Estimated by a model fitted to DFT

{"formula": "m-HfO2", "case": "F substituting for O as a nearest neighbour of the Ag_Hf substitutional defect", "xc": "ML-HSE06", "remark": "shallow levels aren't counted", "ε(0/-1) measured down from the conduction band edge [eV]": 4.23}
{"formula": "HfZrO4", "sg": "Pc", "case": "I-on-O substitution directly beside La substituting for Hf, an ordered alloy", "xc": "estimated HSE06", "remark": "shallow levels aren't counted", "+7/+6 thermodynamic level below the CBM [eV]": 5.45}
{"formula": "β-Ga2O3", "case": "Ca_Ga-Ni_Ga complex", "xc": "ML-HSE06", "remark": "shallow levels aren't counted", "0/-1 level below the conduction band minimum [eV]": 2.63}
{"formula": "sapphire (Al2O3)", "case": "Cd replacing an Al atom paired with Cl replacing an O atom", "xc": "ML-HSE06", "remark": "shallow levels aren't counted", "ε(+1/0) measured down from the conduction band edge [eV]": 7.31}